Estimates for ideal, clean interfaces

| formula | method | remark | ideal work of separation [J/m2] |
|---|---|---|---|
| Pm-3m ZrRh3(100) on I-42m Cu2CdGeTe4(001) | ML-predicted r2SCAN+rVV10 | this method failed a lab check: work of separation | 2.6 |